Values estimated by a neural network for possibly hypothetical materials (not simulated directly):

Sc$_{8}$Ti$_{7}$N$_{14}$ (P-1), (103)-oriented surface by ML-DFT-PBEsol → surface energy γ 1.51 J m⁻²
Fe$_{13}$Al$_{3}$ (Pm-3m), (111)-oriented surface by ML-DFT-PBEsol → E$_{vac}$ − E$_{F}$ 4.32 eV